Na (110) coating on LaPO4 (001) (monazite type) by ML-r²SCAN+rVV10 with HSE06 band edges -> electron barrier 1.7 eV
CrCo7 in #108, (1 1 4)-oriented surface by ML-r2SCAN -> work function 4.9 eV
NaCaAs in #189 by ML-r²SCAN+rVV10 -> hole mass 0.5 m_e
Cs3TeI in R3 by ML-HSE06 -> electronic permittivity 3.2
Ti2VC3 in #12, (1 0 -1)-oriented surface by ML-r2SCAN -> work function 4.1 eV
Hf2PdP in #11, (0 0 1)-oriented surface by ML-r2SCAN -> surface energy 1.9 J/m²
Ta2O5 in #15, titanium-for-tantalum substitution by ML-r²SCAN with HSE06 band edges (remark: further charges may be stable) -> transition level above valence band (0/-1) 1.0 eV
Sr3Tb2Fe2Nb2As2N6S in I4mm, (001) surface by ML-r2SCAN -> surface energy 0.6 J/m²
diamond (001)/PtPb4 interface by ML-r²SCAN with HSE06 band edges (remark: this method failed a lab check) -> electron barrier 4.4 eV
Nb impurity in Ru at T = 500 K by ML-r2SCAN -> free energy of segregation to grain boundaries -0.3 eV
K2Hg3Si2 in #166, (10-17)-oriented surface by ML-r²SCAN+rVV10 -> work function 3.1 eV
amorphous tellurium hafnium zirconium aluminum oxide (Te0.4Hf0.32Zr0.15Al0.13O1.935) by ML-r²SCAN+rVV10 (remark: a learned potential made the glass) -> formation energy -2.6 eV/atom